Surrogate-model predictions

monoclinic HfO2, Cu on Hf's site next to a vacancy of Hf by ML-HSE06 (remark: shallow levels aren't counted) -> (0/-1) level measured from the valence band maximum 0.97 eV
CaF2 [Fm-3m], extra, interstitial potassium atom beside a copper atom at an interstitial site by estimated HSE06 (remark: shallow levels aren't counted) -> ε(+3/+2) − E_V 2.84 eV
alpha-Al2O3, Si_Al-Be_i complex by ML-predicted HSE06 (remark: shallow levels aren't counted) -> +3/+1 level relative to the VBM 5.01 eV
B4 ZnO, nearest-neighbor pair of a chlorine interstitial and a rhenium atom occupying a zinc site by ML-HSE06 (remark: shallow levels aren't counted) -> transition level above valence band (+2/+1) 2.23 eV
4H-SiC, nearest-neighbour pair of one N atom in an interstitial position and Mg at a site normally held by Si by estimated HSE06 (remark: shallow levels aren't counted) -> transition level for 0/-1 relative to the VBM 1.27 eV
alpha-GaN, C occupying one N site immediately neighbouring one Cu atom in an interstitial position by ML-predicted HSE06 (remark: shallow levels aren't counted) -> location of ε(+1/0) above the valence band edge 1.04 eV
2H-MoS2, Y on Mo's site next to interstitial O by ML-predicted HSE06 (remark: shallow levels aren't counted) -> position of the -1/-2 level above the VBM 0.8 eV
bixbyite Y2O3, C_Y-F_i pair by estimated HSE06 (remark: shallow levels aren't counted) -> ε(+2/+1) referenced to the valence band edge 0.75 eV
anatase TiO2, nearest-neighbour configuration of F occupying one O site and substitutional B on the Ti site by ML-HSE06 (remark: shallow levels aren't counted) -> +1/0 level, VBM-referenced 0.81 eV
monoclinic ZrO2 [P21/c], P_O-Sc_Zr complex by ML-predicted HSE06 (remark: shallow levels aren't counted) -> ε(+2/+1) referenced to the valence band edge 2.83 eV
rhombohedral LaAlO3, nearest-neighbor pair of a Mn_i interstitial and Y in place of one Al atom by ML-predicted HSE06 (remark: shallow levels aren't counted) -> E(+3/+2) − E_VBM 1.77 eV
β-Ga2O3 [C2/m], Cd_Ga substitutional defect with the V_Ga defect as its nearest neighbour by estimated HSE06 (remark: shallow levels aren't counted) -> (0/-2) level measured from the valence band maximum 1.88 eV
wurtzite AlN [P63mc], first-neighbour pair formed by one Zr atom in place of a host Al atom and a single Co interstitial by ML-HSE06 (remark: shallow levels aren't counted) -> thermodynamic charge transition level (-1/-2) from the valence band 5.58 eV
HfZrO4 [Pc], complex of tantalum replacing a hafnium atom and interstitial carbon, an ordered alloy by estimated HSE06 (remark: shallow levels aren't counted) -> energy of the -1/-2 transition above the valence band top 4.9 eV
cubic BAs [F-43m], first-neighbour pair formed by La substituting for B and interstitial C by ML-estimated HSE06 (remark: shallow levels aren't counted) -> transition level above valence band (+2/0) 0.27 eV
zinc-blende GaAs [F-43m], Cu on Ga's site next to Ti on Ga's site by ML-HSE06 (remark: shallow levels aren't counted) -> thermodynamic 0/-1 level above the valence band 0.22 eV
CuAu-I ordered InGaAs2, substitutional Ta on the In site adjacent to a single H interstitial, an ordered alloy by ML-estimated HSE06 (remark: shallow levels aren't counted) -> +2/+1 level relative to the VBM 0.07 eV
sphalerite ZnTe, Be_i defect paired with K at an interstitial site at nearest-neighbour distance by ML-predicted HSE06 (remark: shallow levels aren't counted) -> transition level for +3/+1 relative to the VBM 0.99 eV
quartz-type GeO2, Ge_i interstitial beside interstitial Fe by estimated HSE06 (remark: shallow levels aren't counted) -> +1/0 level, VBM-referenced 3.99 eV
diamond cubic Si, N_Si substitution paired with an extra, interstitial manganese atom by ML-predicted HSE06 (remark: shallow levels aren't counted) -> transition level above valence band (+1/0) 0.54 eV
β-Si3N4, interstitial O atom in the first coordination shell of P at a site normally held by N by ML-HSE06 (remark: shallow levels aren't counted) -> (0/-2) level measured from the valence band maximum 3.22 eV
bixbyite In2O3 [Ia-3], nearest-neighbor pair of a Fe atom at an interstitial site and P substituting for O by ML-estimated HSE06 (remark: shallow levels aren't counted) -> E(+5/+3) − E_VBM 1.1 eV
hexagonal La2O3 [P-3m1], complex of an In atom occupying a La site and the O vacancy by ML-estimated HSE06 (remark: shallow levels aren't counted) -> thermodynamic charge transition level (+2/0) from the valence band 3.78 eV
hafnon, HfSiO4, complex of potassium on the silicon site and antimony on the silicon site by ML-estimated HSE06 (remark: shallow levels aren't counted) -> transition level for -1/-2 relative to the VBM 2.67 eV